Task: estimate the ML-r²SCAN result for Se6CuGa5 [Cmmm].
Answer: bare plasma frequency ω_pl 3.4 eV

Task: estimate the ML-r²SCAN result for YMgCuGa [F-43m].
Answer: bare plasma frequency ω_pl 5.5 eV

Q: What does ML-r²SCAN give for Ca₁₂Ni₆Sn [Im-3]?
A: The bare plasma frequency ω_pl is 2.0 eV.

Task: estimate the ML-r²SCAN result for Mn₈Pt₇Si [C2/m].
Answer: bare plasma frequency ω_pl 2.5 eV

Task: estimate the ML-r2SCAN+rVV10 result for Ba₂SnSb₈P [I4mm].
Answer: bare plasma frequency ω_pl 4.1 eV

Task: estimate the ML-r²SCAN result for La₆MgGa [I4/mmm].
Answer: bare plasma frequency ω_pl 2.6 eV

Q: What does ML-r2SCAN+rVV10, from the Fermi surface give for BC₃₅N₂ [Cm]?
A: The directionally averaged Drude plasma energy is 3.4 eV.

Task: estimate the ML-r²SCAN result for Ti₅CuSn₃ [P6₃/mcm].
Answer: bare plasma frequency ω_pl 2.3 eV

Q: What does ML-r²SCAN give for La₂Lu₄Sn₃O₂ [I4/mmm]?
A: The bare plasma frequency ω_pl is 2.0 eV.

Q: What does ML-r²SCAN give for Mg₃Co₄In₄ [Imm2]?
A: The bare plasma frequency ω_pl is 2.6 eV.

Task: estimate the ML-r²SCAN result for La3Mg3Al8 [Immm].
Answer: bare plasma frequency ω_pl 3.0 eV

Task: estimate the ML-r2SCAN+rVV10, from the Fermi surface result for Co₂Te₃Se₃ [P4₂/mcm].
Answer: directionally averaged Drude plasma energy 2.9 eV